Machine-learning estimates, not calculations

cubic CdSe(111)A grown on cubic Mg2Ge(111)
functional: surrogate r2SCAN+rVV10
work of separation: 1.13 J/m²

Ca(001) on MgTiO3(10−14) (ilmenite structure)
functional: surrogate r2SCAN+rVV10
remark: this method failed a lab check: a work of adhesion's change between two substrates
work of separation: 1.36 J/m²